Predictions of a model fitted to DFT for possibly hypothetical materials.

ML-r2SCAN+rVV10 run on monolayer BiOBr on Ta(111) finished: unrelaxed interfacial cleavage energy = 0.83 J m⁻²
ML-r2SCAN+rVV10 run on monolayer MoSSe (Se side down) on an In(001) electrode finished: unrelaxed interfacial cleavage energy = 0.41 J m⁻²